ML-r²SCAN+rVV10 predicts that a-Nb0.5Sb0.16Se0.34 (remark: a learned potential made the glass) has a gravimetric density of 6.67 g/cc.
ML-r²SCAN+rVV10 gives a-Sb0.26S0.74 (remark: a learned potential made the glass) a gravimetric density of 3.39 g/cc.
ML-r²SCAN+rVV10 predicts that amorphous Zr93La7 oxide (remark: a learned potential made the glass) has a gravimetric density of 5.58 g/cc.
ML-r²SCAN+rVV10 predicts that a-Zn0.6Si0.22In0.18O1.31 (remark: a learned potential made the glass) has a gravimetric density of 5.04 g/cc.
ML-r²SCAN+rVV10 gives a-W0.11As0.23Se0.66 (remark: a learned potential made the glass) a gravimetric density of 4.79 g/cc.
ML-r²SCAN+rVV10 gives a-Si0.66B0.2Ti0.14O1.9 (remark: a learned potential made the glass) a gravimetric density of 2.28 g/cc.
ML-r²SCAN predicts that amorphous Y0.65Zr0.27Co0.04Si0.04 alloy (remark: a learned potential made the glass) has a gravimetric density of 5.01 g/cc.
ML-r²SCAN+rVV10 predicts that amorphous barium boron oxynitride (B/(Ba+B) = 0.5, N/(N+O) = 0.18) (remark: a learned potential made the glass) has a gravimetric density of 4.44 g/cc.
ML-r²SCAN+rVV10 predicts that amorphous Te77Ti23 oxide (remark: a learned potential made the glass) has a gravimetric density of 5.22 g/cc.
ML-r²SCAN+rVV10 predicts that a-Ge0.21As0.23Se0.22S0.34 (remark: a learned potential made the glass) has a gravimetric density of 3.60 g/cc.
ML-r²SCAN gives amorphous Zr69Ti21Si10 (remark: a learned potential made the glass) a gravimetric density of 5.98 g/cc.
ML-r²SCAN+rVV10 gives amorphous N51W34Zr15 oxide (remark: a learned potential made the glass) a gravimetric density of 4.64 g/cc.
ML-r²SCAN+rVV10 gives amorphous Te44Ge35Si21 oxide (remark: a learned potential made the glass) a gravimetric density of 4.46 g/cc.
ML-r²SCAN+rVV10 gives a-Te0.83Bi0.09Al0.08O1.92 (remark: a learned potential made the glass) a gravimetric density of 5.72 g/cc.
ML-r²SCAN+rVV10 gives a-Sb0.07Te0.31Se0.62 (remark: a learned potential made the glass) a gravimetric density of 4.99 g/cc.
ML-r²SCAN+rVV10 gives a-Mg0.56Nb0.44O1.66 (remark: a learned potential made the glass) a gravimetric density of 4.21 g/cc.
ML-r²SCAN predicts that a-W0.46Ta0.1B0.44 (remark: a learned potential made the glass) has a gravimetric density of 15.09 g/cc.
ML-r²SCAN+rVV10 predicts that amorphous gallium silicon oxynitride (Si/(Ga+Si) = 0.48, N/(N+O) = 0.53) (remark: a learned potential made the glass) has a gravimetric density of 3.97 g/cc.
ML-r²SCAN+rVV10 gives amorphous B55Na45 oxide (remark: a learned potential made the glass) a gravimetric density of 2.29 g/cc.
ML-r²SCAN+rVV10 predicts that a-Ge0.11Se0.64S0.25 (remark: a learned potential made the glass) has a gravimetric density of 3.66 g/cc.
ML-r²SCAN+rVV10 predicts that amorphous zirconium calcium oxynitride (Ca/(Zr+Ca) = 0.18, N/(N+O) = 0.38) (remark: a learned potential made the glass) has a gravimetric density of 5.08 g/cc.
ML-r²SCAN predicts that a-Cu0.12B0.2N0.68 (remark: a learned potential made the glass) has a gravimetric density of 3.43 g/cc.
ML-r²SCAN+rVV10 gives amorphous Bi56Na31Zn13 oxide (remark: a learned potential made the glass) a gravimetric density of 6.86 g/cc.
ML-r²SCAN+rVV10 gives a-Ge0.19Se0.81 (remark: a learned potential made the glass) a gravimetric density of 4.17 g/cc.
ML-r²SCAN+rVV10 predicts that amorphous Ge91Cu9 oxynitride with 48% N (remark: a learned potential made the glass) has a gravimetric density of 4.57 g/cc.
ML-r²SCAN predicts that amorphous Fe0.74Ni0.15Al0.11 alloy (remark: a learned potential made the glass) has a gravimetric density of 7.31 g/cc.
ML-r²SCAN+rVV10 predicts that amorphous Ge28As22Se32S18 (remark: a learned potential made the glass) has a gravimetric density of 4.10 g/cc.
ML-r²SCAN+rVV10 gives a-Zr0.47Hf0.44Si0.09O2 (remark: a learned potential made the glass) a gravimetric density of 6.97 g/cc.
ML-r²SCAN+rVV10 gives a-Sr0.57Si0.34Ge0.09O1.43 (remark: a learned potential made the glass) a gravimetric density of 3.96 g/cc.
ML-r²SCAN+rVV10 predicts that a-Zn0.95Lu0.05O1.03 (remark: a learned potential made the glass) has a gravimetric density of 5.80 g/cc.
ML-r²SCAN+rVV10 gives a-Al0.76Zr0.13Hf0.11O1.62 (remark: a learned potential made the glass) a gravimetric density of 4.44 g/cc.
ML-r²SCAN+rVV10 predicts that amorphous titanium aluminum silicon oxynitride (Ti/(Ti+Al+Si) = 0.43, Si/(Ti+Al+Si) = 0.13, N/(N+O) = 0.35) (remark: a learned potential made the glass) has a gravimetric density of 3.54 g/cc.